# Output of a DFT surrogate for possibly hypothetical materials (not calculations)

## TaCsI6 [No. 12]
ML-r²SCAN+rVV10 results
effective mass (holes): 0.91 m_e

## TiNaRbCl6 [No. 15]
ML-r²SCAN+U+rVV10 results
effective mass (holes): 10.8 m_e

## Hg2BiCsBr8 [No. 2], carriers: holes
ML-HSE06 with spin-orbit coupling where it matters, averaged at 300 K results
HSE06 mean hole effective mass mh*: 2.65 m_e

## MnK6S4 [No. 15]
ML-r²SCAN+rVV10 results
effective mass (holes): 16.3 m_e

## GaC3H2S [No. 2]
ML-DFT (r2SCAN) results
effective mass (holes): 1.97 m_e

## B11H8FN3O [No. 7]
ML-r²SCAN+rVV10 results
effective mass (holes): 5.9 m_e

## Pb3Zn2Y2O11 [No. 6]
ML-DFT (r2SCAN) results
effective mass (holes): 2.75 m_e

## Mg2As2Se6 [No. 12]
ML-r²SCAN+rVV10 results
effective mass (holes): 1.01 m_e

## YGdTeSe3S3 [No. 15]
ML-DFT (r2SCAN) results
effective mass (holes): 0.76 m_e

## LiNaFeO3 [C2/c]
ML-r²SCAN+U results
effective mass (holes): 3.4 m_e

## La7Ga2Te7Au7S10 [No. 57]
ML-r²SCAN+rVV10 results
effective mass (holes): 0.81 m_e

## Sr2Bi3O8 [P-1]
ML-r²SCAN+U results
effective mass (holes): 4.7 m_e

## Pt4Zn2Na2O11 [No. 87]
ML-DFT (r2SCAN) results
effective mass (holes): 3.4 m_e

## OH10AgN3 [No. 141]
ML-r²SCAN+rVV10 results
effective mass (holes): 1.93 m_e

## Ca2V4O9 [P-1]
ML-r²SCAN+U results
effective mass (holes): 5.9 m_e

## Tb2K2Se3S [No. 22]
ML-r²SCAN+rVV10 results
effective mass (holes): 0.80 m_e

## Zr2CdCaN4 [No. 63]
ML-DFT (r2SCAN) results
effective mass (holes): 0.90 m_e

## HfCu2Cs2Se4 [No. 21]
ML-r²SCAN+rVV10 results
effective mass (holes): 1.55 m_e

## Ba3Mn4P6O24 [No. 6]
ML-r²SCAN+U results
effective mass (holes): 7.7 m_e

## Si2S3Cl2 [No. 12]
ML-DFT (r2SCAN) results
effective mass (holes): 2.89 m_e

## AuScGe [No. 216]
ML-DFT (r2SCAN) results
effective mass (holes): 0.47 m_e

## CuZnSiSbTe2Se2 [No. 5]
ML-DFT (r2SCAN) results
effective mass (holes): 0.59 m_e

## Ag5Y5Na4Cs6Br30 [No. 160]
ML-r²SCAN+rVV10 results
effective mass (holes): 2.39 m_e

## CrTiScHf3O11 [No. 2]
ML-r²SCAN+U+rVV10 results
effective mass (holes): 9.2 m_e

## Mg3B2P8Se12S8 [No. 1]
ML-r²SCAN+rVV10 results
effective mass (holes): 2.35 m_e

## AlGaCs2S4 [No. 70]
ML-r²SCAN+rVV10 results
effective mass (holes): 2.42 m_e

## Gd2Ca2O5 [No. 63]
ML-DFT (r2SCAN) results
effective mass (holes): 2.13 m_e

## Tc2LuS4 [C2/c]
ML-DFT (r2SCAN) results
effective mass (holes): 1.73 m_e

## Rb4SnBr6 [I41/acd]
ML-r²SCAN+rVV10 results
effective mass (holes): 1.47 m_e

## Er2(C2O4)(HSiO3)2·4H2O [P-1]
ML-DFT (r2SCAN) results
effective mass (holes): 10.5 m_e

## RbInO2 [R-3m]
ML-r²SCAN+rVV10, without spin-orbit coupling, averaged at 300 K, over all directions results
average hole effective mass: 2.65 m_e

## CaLiAs [No. 187]
ML-r²SCAN+rVV10 results
effective mass (holes): 0.36 m_e